{"compound": "Al(OH)3", "space_group": "R-3", "method": "ML-r2SCAN shifted to the HSE06 gap", "estimated absorption onset relative to the band gap [eV]": 0.117}